Surrogate-model predictions

formula  symmetry  case  functional  result
monoclinic HfO2  -  indium-lithium pair (In_{Hf}–Li_{Hf})  estimated hybrid DFT (HSE06)  pairing energy for In_{Hf}′ + Li_{Hf}^{×} -> (In_{Hf}-Li_{Hf})′ (positive means attraction) 0.56 eV
4H-CSi  P6_3mc  gallium-selenium pair (Ga_{Si}–Se_{C})  ML-predicted hybrid DFT (HSE06)  pairing energy for Ga_{Si}′ + Se_{C}^{••} -> (Ga_{Si}-Se_{C})^{•} (positive means attraction) 1.38 eV